Predictions of a model fitted to DFT for materials that may not exist.

compound	space group	method	refractive index at 589 nm
ThSTe	P4/nmm	ML-r2SCAN shifted to the HSE06 gap + spin-orbit coupling	3.66